Machine-learning estimates, not calculations

NiO(100) deposited on MgGeO3(110)
functional: estimated r2SCAN+rVV10
W_sep: 1 J/m2